Estimated by a model fitted to DFT

Within ML-predicted hybrid DFT (HSE06), a native hafnium interstitial paired with interstitial sodium in polar orthorhombic HfO₂ (space group Pca2₁) is found to have a binding energy for EF = Ev + Eg/2 (> 0 is attractive) of -0.44 eV.